Within ML-r²SCAN+rVV10, amorphous Te₀.₁₇Se₀.₈₃ (remark: a learned potential made the glass) is found to have a ρ of 4.54 g/cm3.
Within ML-r²SCAN+rVV10, 1L-MoSSe (S side down) on a Nb₂CS₂ electrode is found to have a work per unit area to rigidly separate the interface of 0.35 J/m².
GdCdH₉Cl₄O₄ (space group No. 14) was studied in ML-r²SCAN+rVV10, where its me* equals 1.25 m₀.
ordered BaGa₂.₅Al₁.₅ (space group No. 72) was studied in ML-r²SCAN, where its plasma frequency equals 3.76 eV.
Within ML-r²SCAN, ScV on amorphous SiO2 (remark: a learned potential made the glass; this method failed a lab check) is found to have an eWF of 3.26 eV.
a film of Pt on F-terminated diamond(111) was studied in ML-r²SCAN with HSE06 band edges (remark: this method failed a lab check), where its n-SBH equals 1.72 eV.
Within ML-r²SCAN, amorphous Si₀.₄₅Nb₀.₄₁Al₀.₀₈La₀.₀₆O₂.₁₃ (remark: a learned potential made the glass) is found to have a static relative permittivity of 9.8.
P-3m1 Ta2C(0001) on P42/mnm GeO2(110) was studied in ML-r²SCAN+rVV10 with HSE06 band edges (remark: this method failed a lab check), where its n-SBH equals 0.23 eV.
a Na₃P(0001)/BaSnO₃(110) junction was studied in ML-r²SCAN+rVV10 with HSE06 band edges, where its Ev(Na₃P) - Ev(BaSnO₃) equals 2.79 eV.
Zr₃TaMo₄C₈ (space group No. 194) was studied in ML-r²SCAN, quasi-harmonic to first order, where its average linear CTE at 300 K (r2SCAN) equals 5.3 ppm/K.
a CdZnTe₂(100) [zincblende (110)]/trigonal SiO₂(10-11) junction, fit 2 was studied in ML-r²SCAN+rVV10 with HSE06 band edges, where its Ev(CdZnTe₂) - Ev(SiO₂) equals 3.69 eV.
Within ML-r²SCAN+rVV10, NbPd₈ (space group No. 139) is found to have a heat of formation of -0.31 eV atom⁻¹.